A fitted model's guesses for possibly hypothetical materials.

| compound | system | method | remark | result |
|---|---|---|---|---|
| kesterite CZTS | (110) slab | ML-r2SCAN | - | surface energy 0.60 J/m2 |
| β-AlGaO3–β-Al0.25In0.25Ga1.5O3 heterointerface (substrate: β-Al0.75Ga1.25O3(010)) | - | an ML model of a dielectric-dependent hybrid+SOC | this method failed a lab check | electron barrier from the first layer into the second -1.19 eV |